Machine-learning estimates, not calculations

ML-predicted HSE06 gives a complex of Si-site P and C-site Pd in 4H-SiC [P6<sub>3</sub>mc] an association energy (P<sub>Si</sub><sup>•</sup> + Pd<sub>C</sub><sup>•</sup> -> (P<sub>Si</sub>-Pd<sub>C</sub>)<sup>••</sup>, > 0 is attractive) of 0.1 eV.
ML-HSE06 predicts that a complex of Hf-site K and Hf-site Ta in HfO<sub>2</sub> [Pca2<sub>1</sub>] has an association energy (K<sub>Hf</sub>′′′ + Ta<sub>Hf</sub>′′′ -> (K<sub>Hf</sub>-Ta<sub>Hf</sub>)′′′′′′, > 0 is attractive) of -0.89 eV.
estimated HSE06 predicts that a complex of Cu in an interstitial position and Fe in an interstitial position in Si has an association energy (Cu<sub>i</sub><sup>×</sup> + Fe<sub>i</sub><sup>×</sup> -> (Cu<sub>i</sub>-Fe<sub>i</sub>)<sup>×</sup>, > 0 is attractive) of 0.42 eV.
ML-estimated HSE06 predicts that a complex of Al-site Sc and Fe in an interstitial position in alpha-Al<sub>2</sub>O<sub>3</sub> has an association energy (Sc<sub>Al</sub>′ + Fe<sub>i</sub><sup>×</sup> -> (Sc<sub>Al</sub>-Fe<sub>i</sub>)′, > 0 is attractive) of 1.05 eV.